Surrogate-model predictions

Calculations on tungsten replacing hafnium complexed with iodine replacing oxygen in monoclinic hafnium(IV) oxide with ML-predicted HSE06 (remark: shallow levels aren't counted) yield an E(+5/+3) - E_VBM of 0.65 eV.